Estimates, from a fitted model

Columns: ML-estimated thermal conductivity [W/(m K)]; ML-estimated Debye temperature [K]; ML-estimated enthalpy of formation [eV/atom]
CaP2Pd1.9Pt0.1 34.2 290 -0.88
Ca0.38Sr0.62SiO3 2.08 520 -3.40
beryllium aluminum chromium oxide BeAl1.98Cr0.02O4 28.6 1000 -3.42
strontium hafnium manganese oxide Sr2HfMnO6 3.95 510 -3.13
potassium osmium oxide KOsO4 2.06 200 -1.36
As3Si2Te6 0.97 200 -0.13
Ca2.97Fe0.03Al2Si3O12H0.28 6.0 810 -3.40
potassium aluminum selenide KAl7Se11 (Cmce) 1.48 220 -1.18
Im-3 As3Au 2.66 230 0.01
BiSbS2O 1.17 210 -0.70
MgO16PtSr3Ta4 1.64 420 -2.97
Fe1.93Cu0.07SiO4 3.04 510 -2.19
Yb5Pr3Mg2Se2O20 2.13 410 -3.03
chromium titanium selenide Cr2TiSe4 1.41 280 -0.93
KAg3S2 0.470 190 -0.50
Al2Mn intermetallic 18.9 530 -0.22
hafnium cobalt nitride HfCoN 9.0 460 -1.20
strontium copper chloride Sr0.92Cu0.08Cl2 1.38 250 -2.69
SrSe3 1.16 220 -1.15
beryllium arsenide BeAs 12.6 480 -0.25
Li7N2I0.9O0.1 2.11 450 -0.70
ScZnSb 21.6 310 -0.69
sodium titanium phosphide Na8TiP4 (Fd-3m) 1.89 340 -0.65
zinc cadmium selenide Zn0.35Cd0.65Se (P63mc) 3.15 210 -0.77
cesium oxide CsO3 0.85 150 -0.68
Ca5Mg8Ta4Zn2O25 2.12 520 -3.10
manganese cobalt oxide MnCoO2 6.5 470 -1.67
Ti3Cr2Fe3Sb3P 3.39 370 -0.49
calcium gallium phosphide Ca3Ga2P4 3.05 370 -1.01
Ga0.1B0.9As 211 600 -0.13
lanthanum magnesium aluminum selenide La3MgAlSe7 0.80 240 -1.91
vanadium aluminum nickel carbide V2Al0.75Ni0.25C 20.3 610 -0.50